These calculated values have been blurred a little, so none is exact.

What does approximate HSE06 give for the energy barrier for three-dimensional migration of Co diffusing interstitially in bixbyite Sc2O3 (charge state +1, unpaired electrons: 2)? 0.9 eV.
Based on approximate HSE06, the double acceptor level (1−/2−) above E_v for Zr on Al's site next to interstitial H in wurtzite AlN (P63mc) (remark: at or just beyond a band edge in HSE06) is estimated at about 5.8 eV.
Method: approximate r2SCAN+rVV10; property: W_sep; structure: Ia-3 Sc2O3(100) on P42/mmc PtS(101); value: about 1.21 J m-2.
The approximate HSE06 energy barrier for three-dimensional migration for Fe diffusing interstitially in bixbyite In2O3 (charge state +2, unpaired electrons: 4) is about 0.62 eV.
At the approximate r2SCAN level, the impurity segregation energy (interface minus bulk GaAs) for Be in place of Ga or In at the interface of In0.5Ga0.5P on GaAs(001) (0.78×10¹⁴ per cm²) is -0.01 eV.
Approximate HSE06 puts the impurity segregation energy (interface minus bulk In0.5Al0.5As) for Cu_i at the In0.5Al0.5As/In0.5Ga0.5As(001) heterointerface (1.44×10¹⁴ cm⁻²) at about 0.0 eV.
Based on approximate HSE06, the impurity segregation energy (interface minus bulk In0.5Ga0.5P) for Cu_i at the In0.5Ga0.5P/GaAs(001) heterointerface (1.56×10¹⁴ cm⁻²) is estimated at 0.13 eV.
The approximate HSE06 value of the donor level (1+/0) above E_v for La on Zr's site next to Ta on Zr's site in monoclinic ZrO2 (P21/c) is about 0.65 eV.
With approximate HSE06, the E_bind (neutral defects, positive if bound) for N on O's site next to a vacancy of O in InGaZnO4 (P2/m, an ordered alloy) is about 0.9 eV.
With approximate r2SCAN+rVV10 with HSE06 band edges, the E_v(PrBr3) - E_v(WSe2) for hexagonal PrBr3(10-10)/hexagonal WSe2(0001) (remark: 4f levels left out) is about -2.58 eV.
The value we adopt for the approximate HSE06 + SOC E_c(GaN) - E_c(In0.25Al0.625Ga0.125N) of the interface of In0.25Al0.625Ga0.125N with GaN on GaN(0001) is -0.22 eV.
Next is a vacancy of O next to interstitial H in HfZrO4 (Pc, an ordered alloy), where approximate r2SCAN puts the double acceptor level (1−/2−) above E_v at 3.75 eV.
The highest solute-jump saddle-point energy E_sp obtained with approximate r2SCAN for Ag migration by the vacancy mechanism in Nb (Im-3m, bcc, on Nb's site, paired with a vacancy of Nb) is 0.51 eV.
According to approximate r2SCAN, the ΔE for solute transfer (bulk InP → bulk In0.5Al0.5As) for the Sc-on-Al or Sc-on-In substitutional defect at the interface of In0.5Al0.5As on (001) InP (1.43×10¹⁴ cm⁻²) equals about 0.22 eV.
We consider the cubic Sc2O3(110)/SiO2(100) (I-42d) interface, for which the approximate r2SCAN+rVV10 W_sep is about 2.74 J m-2.
